Surrogate-model predictions

1. Pnma lanthanum gallate (001)/Pa-3 SrN2O6 (110) junction: ML-r2SCAN+rVV10 interfacial work of separation 0.71 J/m2
2. P6_3/mmc lithium peroxide (10-12)/F-43m gallium phosphide (110) junction: ML-r2SCAN+rVV10 interfacial work of separation 1.13 J/m2
3. Imm2 Cu2SnTe3 (010)/Fm-3m strontium chloride (111) junction: ML-r2SCAN+rVV10 (remark: this method failed a lab check: work of separation) interfacial work of separation 0.22 J/m2
4. R-3m arsenic (0001)/Fm-3m potassium hexachloropalladate(IV) (111) junction: ML-r2SCAN+rVV10 (remark: this method failed a lab check: work of separation) interfacial work of separation 0.35 J/m2
5. Pnma TaVO5(101) on I41/amd TiO2(101): ML-r2SCAN+rVV10 interfacial work of separation 0.44 J/m2
6. P-3m1 hafnium disulfide (0001)/F-43m cadmium telluride (111)A junction: ML-r2SCAN+rVV10 interfacial work of separation 0.3 J/m2
7. Fd-3m ScNi2 (111)/P4_2/mnm tantalum dioxide (100) junction: ML-r2SCAN+rVV10 interfacial work of separation 2.61 J/m2
8. R-3m LiRhO2 (0001)/Pnma lanthanum yttrium oxide (110) junction: ML-r2SCAN+rVV10 interfacial work of separation 1.41 J/m2
9. P6_3/mmc samarium (0001)/Pnma chrome carbide (101) junction: ML-r2SCAN+rVV10 interfacial work of separation 3.66 J/m2
10. P6/mmm ThIr5 (10-10)/P-3m1 titanium disulfide (0001) junction: ML-r2SCAN+rVV10 (remark: this method failed a lab check: work of separation) interfacial work of separation 2.36 J/m2
11. yttrium orthoaluminate (100)–rhenium (0001) interface: ML-r2SCAN+rVV10 (remark: this method failed a lab check: a work of adhesion's change between two substrates) interfacial work of separation 1.6 J/m2
12. P2_13 PtAl (110)/I-42d copper indium telluride (110) junction: ML-r2SCAN+rVV10 (remark: this method failed a lab check: work of separation) interfacial work of separation 1.46 J/m2